# A fitted model's guesses for possibly hypothetical materials

Ba2SiPPt2 [P63/mmc] was studied in ML-DFT (r2SCAN), where its solar absorptance αs (opaque) equals 50.1 %. Within ML-r²SCAN+rVV10, PdAuBi6 [R-3] is found to have a solar absorptance αs (opaque) of 22.1 %. Within ML-DFT (r2SCAN), Ba8Sr3Al12Ga6 [R-3m] is found to have a solar absorptance αs (opaque) of 44.8 %. Within ML-r²SCAN+rVV10, La5ThTe6As2 [C2/m] is found to have a solar absorptance αs (opaque) of 71.4 %. Within ML-DFT (r2SCAN), Ti5WAl2 [I4/mmm] is found to have a solar absorptance αs (opaque) of 43.7 %. Within ML-DFT (r2SCAN), Ga6Ag2Pd3Pt20 [P6/mmm] is found to have a solar absorptance αs (opaque) of 32.2 %. Ta3Ni4Ge4 [Immm] was studied in ML-DFT (r2SCAN), where its solar absorptance αs (opaque) equals 47.5 %. Ta6RhPt [Pm-3] was studied in ML-DFT (r2SCAN), where its solar absorptance αs (opaque) equals 35.1 %. Within ML-DFT (r2SCAN), Cr3NiAlGe3 [R3] is found to have a solar absorptance αs (opaque) of 47.8 %. SrPdPt2Ga2 [P-3m1] was studied in ML-DFT (r2SCAN), where its solar absorptance αs (opaque) equals 36.0 %. Lu4GaGeC2 [P-6m2] was studied in ML-DFT (r2SCAN), where its solar absorptance αs (opaque) equals 46.8 %. Within ML-DFT (r2SCAN), Pd8GaAl2 [Immm] is found to have a solar absorptance αs (opaque) of 35.5 %.